Surrogate-model predictions

diamond-cubic Ge, pair made of an interstitial Li atom and a native Ge interstitial
functional: surrogate HSE
binding energy of the complex (Ge_i^{0} + Li_i^{+1} → (Ge_i–Li_i)^{+1}, energy released on pairing): 0.56 eV

corundum (Al2O3), pair made of an interstitial Na atom and Al-site Mg
functional: estimated HSE
binding energy of the complex (Mg_Al^{+1} + Na_i^{+1} → (Mg_Al–Na_i)^{+2}, energy released on pairing): 0.01 eV

beta-Si3N4 in P6_3/m, silicon–nitrogen divacancy
functional: ML-estimated HSE
binding energy of the complex (EF = Ev + Eg/2, energy released on pairing): 4.54 eV

diamond (C), pair made of a N substitutional and a Cr substitutional
functional: ML-predicted HSE
binding energy of the complex (p-type limit, EF = Ev, energy released on pairing): -0.2 eV

4H-SiC, pair made of C-site Hf and C-site Cl
functional: ML-HSE
binding energy of the complex (neutral pair from neutral constituents, energy released on pairing): 0.56 eV

zinc-blende InP in F-43m, P on In's site next to interstitial Ni
functional: estimated HSE
binding energy of the complex (P_In^{+2} + Ni_i^{0} → (P_In–Ni_i)^{+2}, energy released on pairing): 0.33 eV

anatase TiO2, pair made of Ti-site Ga and O-site Br
functional: ML-HSE
binding energy of the complex (neutral pair from neutral constituents, energy released on pairing): 3.42 eV

monoclinic ZrO2 in P21/c, Mg on Zr's site next to Nb on Zr's site
functional: ML-predicted HSE
binding energy of the complex (neutral pair from neutral constituents, energy released on pairing): 2.46 eV

w-AlN, pair made of an interstitial K atom and N-site Cl
functional: ML-HSE
binding energy of the complex (EF = Ev + Eg/2, energy released on pairing): -1 eV

α-GaN, pair made of an interstitial F atom and Ga-site Nb
functional: ML-HSE
binding energy of the complex (Nb_Ga^{+2} + F_i^{-1} → (Nb_Ga–F_i)^{+1}, energy released on pairing): 1.36 eV

cubic Sc2O3 in Ia-3, pair made of an interstitial K atom and O-site Br
functional: ML-predicted HSE
binding energy of the complex (Br_O^{-1} + K_i^{-1} → (Br_O–K_i)^{-2}, energy released on pairing): 0.28 eV

o-HfO2 in Pca2_1, pair made of an interstitial Co atom and O-site C
functional: ML-HSE
binding energy of the complex (Fermi level at the host's own trapped hole's level, energy released on pairing): -3.1 eV

β-Ga2O3 in C2/m, Ge on Ga's site next to Si on O's site
functional: ML-estimated HSE
binding energy of the complex (Ge_Ga^{+1} + Si_O^{-2} → (Ge_Ga–Si_O)^{-1}, energy released on pairing): 1.6 eV

α-BeO, pair made of an interstitial Fe atom and Be-site Ta
functional: ML-HSE
binding energy of the complex (n-type limit, EF = Ec, energy released on pairing): 0.75 eV

zinc-blende GaP in F-43m, Re on Ga's site next to a vacancy of Ga
functional: surrogate HSE
binding energy of the complex (Re_Ga^{0} + V_Ga^{-2} → (Re_Ga–V_Ga)^{-2}, energy released on pairing): 0.99 eV

alpha-quartz SiO2 in P3_221, pair made of an interstitial vanadium atom and Si-site Ca
functional: ML-estimated HSE
binding energy of the complex (Ca_Si^{-2} + vanadium_i^{0} → (Ca_Si–vanadium_i)^{-2}, energy released on pairing): 0.91 eV

hexagonal La2O3, pair made of a vacancy on the O sublattice and La-site Mn
functional: ML-estimated HSE
binding energy of the complex (neutral pair from neutral constituents, energy released on pairing): 2.48 eV

zircon (ZrSiO4), pair made of an interstitial Co atom and O-site F
functional: estimated HSE
binding energy of the complex (F_O^{-1} + Co_i^{0} → (F_O–Co_i)^{-1}, energy released on pairing): 0.94 eV

ZnGaInO4 in P2/m, pair made of In-site As and Ga-site Al, ordered alloy phase
functional: ML-estimated HSE
binding energy of the complex (neutral pair from neutral constituents, energy released on pairing): 0.03 eV

zinc-blende ZnTe, pair made of an interstitial vanadium atom and Zn-site Nb
functional: ML-HSE
binding energy of the complex (n-type limit, EF = Ec, energy released on pairing): 0.64 eV

bixbyite In2O3 in Ia-3, Ag on In's site next to Zn on In's site
functional: estimated HSE
binding energy of the complex (Ag_In^{0} + Zn_In^{+1} → (Ag_In–Zn_In)^{+1}, energy released on pairing): 0.97 eV

tetragonal SrTiO3 in I4/mcm, Ta on Ti's site next to interstitial K
functional: ML-estimated HSE
binding energy of the complex (neutral pair from neutral constituents, energy released on pairing): -0.16 eV

zinc-blende GaAs, pair made of Ga-site Si and Ga-site Hf
functional: ML-predicted HSE
binding energy of the complex (neutral pair from neutral constituents, energy released on pairing): -0.22 eV

wurtzite ZnO in P63mc, Mg on Zn's site next to Te on O's site
functional: ML-predicted HSE
binding energy of the complex (Mg_Zn^{0} + Te_O^{0} → (Mg_Zn–Te_O)^{0}, energy released on pairing): -0.11 eV